Properties predicted by machine learning for possibly hypothetical materials.

* HfO$_{2}$ (hafnium dioxide) (space group P2$_{1}$/c), point defect $\mathrm{Nb_{Hf}}$, in the growth environment that most promotes this defect: ML-r²SCAN with HSE06 band edges (remark: further charges may be stable) E$_{form}$ at the VBM (q = 0) 1.04 eV
* NaCa2Si3O8(OH) (space group P-1), N on O's site, in the growth that favours it most: ML-r²SCAN with HSE06 band edges (remark: further charges may be stable) E$_{form}$ at the VBM (q = 0) 3.71 eV
* SrSb$_{2}$O$_{6}$ (strontium metaantimonate) (space group P$\bar{3}$1m), point defect $\mathrm{O_{i}}$, in the growth environment that most promotes this defect: ML-r²SCAN with HSE06 band edges (remark: further charges may be stable) E$_{form}$ at the VBM (q = 0) 2.79 eV
* beryllium palladium selenide Be$_{2}$PdSe$_{3}$ (space group P4$_{2}$/mmc), point defect $\mathrm{V_{Pd}}$, in the growth environment that most promotes this defect: ML-r²SCAN+rVV10 with HSE06 band edges (remark: further charges may be stable) E$_{form}$ at the VBM (q = 0) 1.66 eV
* Cd4ZnSe5 (space group I-4), Se vacancy, in the growth that favours it most: ML-r²SCAN+rVV10 with HSE06 band edges (remark: further charges may be stable) E$_{form}$ at the VBM (q = 0) 1.49 eV
* KBaYSi$_{2}$O$_{7}$ (space group P2$_{1}$/c), point defect $\mathrm{Al_{Si}}$, in the growth environment that most promotes this defect: ML-r²SCAN with HSE06 band edges (remark: further charges may be stable) E$_{form}$ at the VBM (q = 0) 1.97 eV
* BaSc2Te4 (space group Pnma), Hf on Sc's site, in the growth that favours it most: ML-r²SCAN+rVV10 with HSE06 band edges (remark: further charges may be stable) E$_{form}$ at the VBM (q = 0) 0.34 eV
* BiIrSe (space group P213), Sb on Se's site, in the growth that favours it most: ML-r²SCAN with HSE06 band edges (remark: further charges may be stable) E$_{form}$ at the VBM (q = 0) 1.32 eV
* SbAs$_{3}$Se$_{6}$ (space group P2$_{1}$/m), point defect $\mathrm{F_{Se}}$, in the growth environment that most promotes this defect: ML-r²SCAN+rVV10 with HSE06 band edges (remark: further charges may be stable) E$_{form}$ at the VBM (q = 0) 1.04 eV
* Ba3ZnPtO6 (space group R-3c), C on O's site, in the growth that favours it most: ML-r²SCAN with HSE06 band edges (remark: further charges may be stable) E$_{form}$ at the VBM (q = 0) 6.90 eV
* CdAl$_{4}$As$_{4}$Se (space group R3m), point defect $\mathrm{H_{Se}}$, in the growth environment that most promotes this defect: ML-r²SCAN with HSE06 band edges (remark: further charges may be stable) E$_{form}$ at the VBM (q = 0) 1.99 eV
* indium tungsten oxide In$_{6}$WO$_{12}$ (space group R$\bar{3}$), point defect $\mathrm{W_{In}}$, in the growth environment that most promotes this defect: ML-r²SCAN with HSE06 band edges (remark: further charges may be stable) E$_{form}$ at the VBM (q = 0) 2.36 eV
* CrBi$_{4}$Mo$_{2}$SeO$_{12}$ (space group R3), point defect $\mathrm{Bi_{i}}$, in the growth environment that most promotes this defect: ML-r²SCAN with HSE06 band edges (remark: further charges may be stable) E$_{form}$ at the VBM (q = 0) 4.42 eV
* Ta$_{6}$O$_{13}$(HfO$_{3}$)$_{2}$ (space group P6$_{3}$/m), point defect $\mathrm{Hf_{Ta}}$, in the growth environment that most promotes this defect: ML-r²SCAN+rVV10 with HSE06 band edges (remark: further charges may be stable) E$_{form}$ at the VBM (q = 0) 1.62 eV
* Sr$_{5}$P$_{2}$O$_{2}$ (space group Ima2), point defect $\mathrm{V_{O}}$, in the growth environment that most promotes this defect: ML-r²SCAN+rVV10 with HSE06 band edges (remark: further charges may be stable) E$_{form}$ at the VBM (q = 0) 0.79 eV
* potassium yttrium telluride KYTe$_{2}$ (space group R$\bar{3}$m), point defect $\mathrm{Mg_{Y}}$, in the growth environment that most promotes this defect: ML-r²SCAN+rVV10 with HSE06 band edges (remark: further charges may be stable) E$_{form}$ at the VBM (q = 0) 0.90 eV
* NbS3 (space group P-1), Ag on S's site, in the growth that favours it most: ML-r²SCAN+rVV10 with HSE06 band edges (remark: further charges may be stable) E$_{form}$ at the VBM (q = 0) 1.26 eV
* lanthanum silver zinc arsenide LaAgZnAs$_{2}$ (space group P2/m), point defect $\mathrm{Sr_{Ag}}$, in the growth environment that most promotes this defect: ML-r²SCAN with HSE06 band edges (remark: further charges may be stable) E$_{form}$ at the VBM (q = 0) 2.29 eV
* AgBTe$_{2}$ (space group I$\bar{4}$2d), point defect $\mathrm{N_{Te}}$, in the growth environment that most promotes this defect: ML-r²SCAN+rVV10 with HSE06 band edges (remark: further charges may be stable) E$_{form}$ at the VBM (q = 0) 3.61 eV
* copper indium chloride CuInCl$_{4}$ (space group P$\bar{4}$2c), point defect $\mathrm{Ni_{Cu}}$, in the growth environment that most promotes this defect: ML-r²SCAN with HSE06 band edges (remark: further charges may be stable) E$_{form}$ at the VBM (q = 0) 1.04 eV
* Y$_{3}$Mo$_{4}$O$_{16}$F (space group P31m), point defect $\mathrm{O_{F}}$, in the growth environment that most promotes this defect: ML-r²SCAN with HSE06 band edges (remark: further charges may be stable) E$_{form}$ at the VBM (q = 0) 1.61 eV
* ordered Mg$_{0.5}$Hg$_{0.5}$SnAs$_{2}$ (space group I$\bar{4}$), point defect $\mathrm{Al_{Mg}}$, in the growth environment that most promotes this defect: ML-r²SCAN+rVV10 with HSE06 band edges (remark: further charges may be stable) E$_{form}$ at the VBM (q = 0) 0.12 eV
* magnesium aluminum carbide MgAl$_{2}$C$_{2}$ (space group P$\bar{3}$m1), point defect $\mathrm{Li_{Mg}}$, in the growth environment that most promotes this defect: ML-r²SCAN with HSE06 band edges (remark: further charges may be stable) E$_{form}$ at the VBM (q = 0) 1.58 eV
* zinc indium tin phosphide ZnIn$_{2}$SnP$_{4}$ (space group I$\bar{4}$2m), point defect $\mathrm{Sn_{In}}$, in the growth environment that most promotes this defect: ML-r²SCAN with HSE06 band edges (remark: further charges may be stable) E$_{form}$ at the VBM (q = 0) 0.71 eV
* NaLi$_{3}$SiO$_{4}$ (space group I4$_{1}$/a), point defect $\mathrm{H_{i}}$, in the growth environment that most promotes this defect: ML-r²SCAN with HSE06 band edges (remark: further charges may be stable) E$_{form}$ at the VBM (q = 0) 3.23 eV
* InSb (indium(III) antimonide) (space group F$\bar{4}$3m), point defect $\mathrm{Sn_{In}}$, in the growth environment that most promotes this defect: ML-r²SCAN+rVV10 with HSE06 band edges (remark: further charges may be stable) E$_{form}$ at the VBM (q = 0) 0.24 eV
* HfSe$_{3}$ (hafnium triselenide) (space group P2$_{1}$/m), point defect $\mathrm{Cl_{Se}}$, in the growth environment that most promotes this defect: ML-r²SCAN+rVV10 with HSE06 band edges (remark: further charges may be stable) E$_{form}$ at the VBM (q = 0) 1.07 eV
* rubidium lutetium zinc sulfide RbLuZnS$_{3}$ (space group Cmcm), point defect $\mathrm{Lu_{Zn}}$, in the growth environment that most promotes this defect: ML-r²SCAN+rVV10 with HSE06 band edges (remark: further charges may be stable) E$_{form}$ at the VBM (q = 0) 2.66 eV
* Mg$_{2}$Zn$_{3}$SeO$_{4}$ (space group I$\bar{4}$m2), point defect $\mathrm{Cl_{O}}$, in the growth environment that most promotes this defect: ML-r²SCAN with HSE06 band edges (remark: further charges may be stable) E$_{form}$ at the VBM (q = 0) 1.72 eV
* TlF3·H2O (space group Cm), interstitial H, in the growth that favours it most: ML-r²SCAN+rVV10 with HSE06 band edges (remark: further charges may be stable) E$_{form}$ at the VBM (q = 0) 1.37 eV
* N$_{2}$SiAs$_{3}$ (space group C2/m), point defect $\mathrm{S_{As}}$, in the growth environment that most promotes this defect: ML-r²SCAN+rVV10 with HSE06 band edges (remark: further charges may be stable) E$_{form}$ at the VBM (q = 0) 1.55 eV
* Zn3MgTe4 (space group I-42m), Mg on Zn's site, in the growth that favours it most: ML-r²SCAN+rVV10 with HSE06 band edges (remark: further charges may be stable) E$_{form}$ at the VBM (q = 0) 0.01 eV